Compound	Space group	Case	Method	Specific surface energy [J m⁻²]
SrZn3In	I4mm	(110) surface	ML-r²SCAN	0.84